Surrogate-model predictions

1. I$\bar{4}$2d SiO$_{2}$(101) on top of Pnma TlAgTe(001): ML-predicted r²SCAN+rVV10 work of separation (WoS) 1.78 J/m^2
2. Im$\bar{3}$m K(110) on top of I$\bar{4}$2d ZnSnAs$_{2}$(110): ML-predicted r²SCAN+rVV10 (remark: this method failed a lab check: work of separation) work of separation (WoS) 1.25 J/m^2
3. P6$_{3}$/mmc Hf(0001) on top of Cmcm TiSi$_{2}$(001): ML-predicted r²SCAN+rVV10 work of separation (WoS) 4.17 J/m^2
4. P4/mmm NbIr(101) on top of P$\bar{3}$m1 Nd$_{2}$O$_{2}$Se(01$\bar{1}$1): ML-predicted r²SCAN+rVV10 (remark: this method failed a lab check: work of separation) work of separation (WoS) 1.63 J/m^2
5. P$\bar{6}$m2 WC(11$\bar{2}$0) on top of P6/mmm CoSn(20$\bar{2}$1): ML-predicted r²SCAN+rVV10 work of separation (WoS) 3.44 J/m^2
6. Fm$\bar{3}$m Co(110) on top of Fm$\bar{3}$m Rh(100): ML-predicted r²SCAN+rVV10 work of separation (WoS) 4.33 J/m^2
7. Fd$\bar{3}$m LiZn(110) on top of P6$_{3}$/mmc BaAgP(10$\bar{1}$0): ML-predicted r²SCAN+rVV10 (remark: this method failed a lab check: work of separation) work of separation (WoS) 0.97 J/m^2
8. Pnma Pd$_{3}$B(010) on top of F$\bar{4}$3m ZnS(110): ML-predicted r²SCAN+rVV10 (remark: this method failed a lab check: work of separation) work of separation (WoS) 1.18 J/m^2